Compound  Symmetry  System  Functional  Ionization energy [eV]
SrIr2Sb2  P3221  (10-10) facet, from the bulk band edges  ML-r2SCAN meta-GGA  3.8